Estimates, from a fitted model

# ML-estimated zero-frequency dielectric constant; ML-estimated maximum zone-centre phonon frequency [cm⁻¹]; ML-estimated thermal conductivity [W/(m K)]; ML-estimated average atomic volume [Å³]
Ca0.72Sr0.28MnO3: 36 728 2.5 10.64
Sn0.5Mn0.5O2: 17 761 15 10.54
sodium niobium magnesium oxide NaNbMgO$_4$: 11 813 2.5 11.84
monoclinic potassium tungsten oxide K$_2$WO$_3$ (C2/m, no. 12): 9 778 3.3 17.12
LiTbO2: 14 610 3.8 13.09
BCrSeO6: 6.9 1144 6.6 11.54
titanium tin lead oxide Ti$_{0.86}$Sn$_{0.14}$PbO$_3$: 150 785 1.8 12.94
erbium gadolinium manganese oxide Er$_{0.9}$Gd$_{0.1}$MnO$_3$: 18 668 2.6 11.64
BeAlGeHO$_5$: 7.1 1773 6.5 9.14
Ba2YbNbNd0.0054Dy0.0126O6.036 (Fm-3m): 35 757 3.1 14.73
MnSnSbO$_6$: 14 704 6.8 11.43
Mn0.0184Mg0.9016Ga2O4: 10 738 11 10.18
rubidium niobium bromide RbNb$_3$Br$_{16}$: 7.4 295 0.58 32.4
K3YbTlH3Se5: 11 1250 0.9 25.2
MgTeAs$_2$: 16 290 2.6 25.0
SrZrSi3O9: 8 1091 2.5 13.52